Q: What does ML-DFT (r2SCAN) give for Ba₂LaSn₆ in P3̄m1?
A: The lowest unscreened intraband plasma energy over electric-field directions is 2.41 eV.

Q: What does ML-DFT (r2SCAN) give for YPdGa₂ in Cmcm?
A: The lowest unscreened intraband plasma energy over electric-field directions is 3.86 eV.

Task: estimate the ML-DFT (r2SCAN) result for Ca3La3In8 in P2/c.
Answer: lowest unscreened intraband plasma energy over electric-field directions 1.68 eV

Q: What does ML-DFT (r2SCAN) give for HfCoGe2 in P4/nmm?
A: The lowest unscreened intraband plasma energy over electric-field directions is 3.22 eV.

Task: estimate the ML-DFT (r2SCAN) result for Ba₂La₁₂Cu₂Pd₃Rh₁₀ in I4̄2d.
Answer: lowest unscreened intraband plasma energy over electric-field directions 1.89 eV

Q: What does ML-DFT (r2SCAN) give for La₄CuN in Pmmn?
A: The lowest unscreened intraband plasma energy over electric-field directions is 2.26 eV.

Task: estimate the ML-DFT (r2SCAN) result for SrRh3Zn2 in P6/mmm.
Answer: lowest unscreened intraband plasma energy over electric-field directions 3.44 eV

Q: What does ML-DFT (r2SCAN) give for BaCoZn₂Pt in I4̄m2?
A: The lowest unscreened intraband plasma energy over electric-field directions is 2.16 eV.

Q: What does ML-DFT (r2SCAN) give for W2Ir5SiB2 in P4/mbm?
A: The lowest unscreened intraband plasma energy over electric-field directions is 2.95 eV.

Q: What does ML-DFT (r2SCAN) give for LaRhAl₄ in Pmma?
A: The lowest unscreened intraband plasma energy over electric-field directions is 2.00 eV.

Q: What does ML-DFT (r2SCAN) give for BaZr₂N₃ in Immm?
A: The lowest unscreened intraband plasma energy over electric-field directions is 2.77 eV.

Task: estimate the ML-DFT (r2SCAN) result for TiMn4Si2 in P42/mnm.
Answer: lowest unscreened intraband plasma energy over electric-field directions 2.04 eV

Q: What does ML-DFT (r2SCAN) give for Mg₂CoPt₉ in P4/mmm?
A: The lowest unscreened intraband plasma energy over electric-field directions is 4.27 eV.

Task: estimate the ML-DFT (r2SCAN) result for chromium diarsenide (CrAs₂) in Pnnm.
Answer: lowest unscreened intraband plasma energy over electric-field directions 1.23 eV

Task: estimate the ML-DFT (r2SCAN) result for Y₂CoPd₃Si₄ in P4̄m2.
Answer: lowest unscreened intraband plasma energy over electric-field directions 2.93 eV

Task: estimate the ML-DFT (r2SCAN) result for BaRhAuGa₂ in P3̄m1.
Answer: lowest unscreened intraband plasma energy over electric-field directions 2.83 eV

Task: estimate the ML-DFT (r2SCAN) result for V₂GaCoIr₄ in P4/mmm.
Answer: lowest unscreened intraband plasma energy over electric-field directions 3.27 eV

Q: What does ML-DFT (r2SCAN) give for Ba₂Pd₃NiSb₄ in P4̄m2?
A: The lowest unscreened intraband plasma energy over electric-field directions is 2.12 eV.

Task: estimate the ML-DFT (r2SCAN) result for LaRhGa11 in C2/m.
Answer: lowest unscreened intraband plasma energy over electric-field directions 4.31 eV

Task: estimate the ML-DFT (r2SCAN) result for SrFeCo₄SnPt₄ in P3.
Answer: lowest unscreened intraband plasma energy over electric-field directions 2.26 eV

Task: estimate the ML-DFT (r2SCAN) result for AgPt in Cmcm.
Answer: lowest unscreened intraband plasma energy over electric-field directions 5.07 eV

Task: estimate the ML-DFT (r2SCAN) result for Sr₆CaMg in I4/mmm.
Answer: lowest unscreened intraband plasma energy over electric-field directions 2.71 eV

Task: estimate the ML-DFT (r2SCAN) result for Zr₄Au₂Ge in Pca2₁.
Answer: lowest unscreened intraband plasma energy over electric-field directions 1.51 eV

Task: estimate the ML-DFT (r2SCAN) result for SrAlSn3 in I4mm.
Answer: lowest unscreened intraband plasma energy over electric-field directions 1.83 eV